Estimated by a model fitted to DFT

At the ML-HSE06 hybrid DFT level, In on Si's site next to Sr on Zr's site in ZrSiO4 in I41/amd shows a binding energy (positive if they attract) (In_Si(-1) + Sr_Zr(-2) → In_Si–Sr_Zr(-3)) of -0.74 eV.

At the ML-estimated HSE06 hybrid DFT level, an aluminum dopant on a silicon site complexed with a platinum dopant on a carbon site in 4H-SiC shows a binding energy (positive if they attract) (between neutral defects) of 2.38 eV.